crystal & space group & system & functional & diffusion energy barrier [eV] \\
\hline
LaO23TiV5W3 & P2_1/m & O vacancy migration, ion charge: -2, path: the easiest & ML-r2SCAN on a learned potential's paths & 0.7 \\
LuNb3Bi2PPt4 & P42/mnm & Pt migration by the interstitial mechanism, path: the easiest & ML-r2SCAN on a learned potential's paths & 0.9 \\
MgNaP & P6_3mc & interstitial Mg diffusion, ion charge: 3, path: the easiest & ML-HSE06 on a learned potential's paths & 0.5 \\
As2CKLa6N5O14 & C222 & interstitial N diffusion, ion charge: 2, path: the easiest & ML-HSE06 on a learned potential's paths & 1.0 \\
LuNbO4 & C2/c & Lu vacancy migration, ion charge: 3, path: the easiest & ML-r2SCAN on a learned potential's paths & 3.2 \\
NSc2Te & R-3m & interstitial N diffusion, path: the easiest & ML-r2SCAN on a learned potential's paths & 1.1 \\
F3Sn & C2/c & Sn vacancy migration, ion charge: 1, path: the easiest & ML-HSE06 on a learned potential's paths & 1.2 \\
LaTi6O12 & C2/m & O migration by the vacancy mechanism, path: the easiest & ML-r2SCAN on a learned potential's paths & 0.9 \\
Bi2O3 & P31c & O migration by the vacancy mechanism, charge: 3, path: the easiest & ML-r2SCAN on a learned potential's paths & 0.6 \\
YPt & Cmcm & Pt migration by the vacancy mechanism, path: the easiest & ML-r2SCAN on a learned potential's paths & 1.4 \\
Mg2O4Pd & Cmmm & O vacancy migration, ion charge: 2, path: the easiest & ML-HSE06 on a learned potential's paths & 1.5 \\
KAl6AgSO13 & I41md & Ag migration by the interstitial mechanism, charge: 2, path: the easiest & ML-HSE06 on a learned potential's paths & 0.4 \\